Calculated results with some random noise added

At the approximate HSE06 level, a vacancy on the Hf sublattice neighboring a Sn-for-Hf substitution (V_Hf–Sn_Hf) in monoclinic HfO2 (remark: the host may rearrange around Sn_Hf–v_Hf(-2); Sn_Hf–v_Hf can rearrange into a lower defect; the host may rearrange around v_Hf(-2)) shows a binding energy (positive if they attract) (Sn_Hf(0) + v_Hf(-2) → Sn_Hf–v_Hf(-2)) of -0.07 eV.
At the approximate HSE06 level, a C-for-Ga substitution neighboring a C-for-Ga substitution (C_Ga–C_Ga) in wurtzite GaN in P63mc shows a binding energy (positive if they attract) (C_Ga(+1) + C_Ga(+1) + 4 e⁻ → C_Ga–C_Ga(-2)) of 2.98 eV.